# ML estimates for possibly hypothetical materials (not simulated directly)

When Sc2Pt on Cd2SeTe(110) is calculated with ML-r²SCAN, the interface energy is -0.59 J/m².

We ran ML-r²SCAN on the Si (001)–La2Ni3 interface, with segregated Pd and found that its interface energy is -1.18 J/m².

When the CdSe (000-1)–Ca5Au3 interface is calculated with ML-r²SCAN, the interface energy is -2.11 J/m².

We ran ML-r²SCAN on the Si (110)–ErBi interface, with segregated Er and found that its interface energy is 0.42 J/m².

We ran ML-r²SCAN on the AlP (001)–ErSi interface and found that its interface energy is 0.04 J/m².

When Ga on 4H-SiC(000-1) is calculated with ML-r²SCAN, the interface energy is 1.41 J/m².

When GdB2 on BAs(001) is calculated with ML-r²SCAN, the interface energy is 0.67 J/m².

When Pd2Ge on AlN(0001) is calculated with ML-r²SCAN, the interface energy is 2.29 J/m².

When the AlN (000-1)–Ag3In interface is calculated with ML-r²SCAN, the interface energy is 1.80 J/m².

We ran ML-r²SCAN on NbNi3 on InP(001) and found that its interface energy is 0.36 J/m².

When the In2AsP (001)–OsO2 interface is calculated with ML-r²SCAN, the interface energy is -1.29 J/m².

When the AlGaN2 (0001)–TiB2 interface is calculated with ML-r²SCAN, the interface energy is 0.80 J/m².

We ran ML-r²SCAN on the AlGaN2 (000-1)–InBi interface and found that its interface energy is 1.85 J/m².

We ran ML-r²SCAN on the BAs (001)–HfNi2Si2 interface and found that its interface energy is 1.29 J/m².

When the InAlAs2 (110)–MoIr3 interface is calculated with ML-r²SCAN, the interface energy is 1.23 J/m².

We ran ML-r²SCAN on the GaP (110)–Hf5Sn3 interface and found that its interface energy is -0.06 J/m².